Every entry in this file is a machine-learned estimate of what the listed functional would return, not a calculated or measured result. Some random noise has been added.

The ML-predicted r2SCAN+rVV10 interfacial work of separation for Re(0001) bonded to rock salt-structured NbN(001) with Al at 7.2 atoms per nm² in between (remark: this method has passed no lab check, and failed one on pairs that react) is about 2.03 J/m2.
Turning to Ag(001) on ZrO₂(100) (polar orthorhombic hafnia type) with S at 13.6 atoms per nm² between them (remark: not checked against measurements), the ML-predicted DFT (r2SCAN) relaxed adhesion energy (work per area to split the interface, minimized over which surface keeps the impurity) amounts to about 0.3 J/m2.
Q: What is the ML-predicted r2SCAN+rVV10 relaxed adhesion energy (work per area to split the interface, minimized over which surface keeps the impurity) for Au(001) deposited over 4.6e14 Cl atoms per square centimetre on rock salt-structured NaCl(110) (remark: this method failed a lab check: a work of adhesion's change between two substrates)? A: 0.56 J/m2.
ML-predicted DFT (r2SCAN) puts the work of separation after relaxation for the K(110)/FeB-structured TiSi(001) junction incorporating 6.4 C atoms per square nanometre (remark: not checked against measurements) at 1.09 J/m2.
The short answer is that the ML-predicted DFT (r2SCAN) relaxed film-substrate work of separation for a layer of La(001) on a substrate of Hf-terminated orthorhombic perovskite-structured SrHfO₃(101) with 1.56 ML of C sandwiched between them (remark: not checked against measurements) is about 0.2 J/m2.
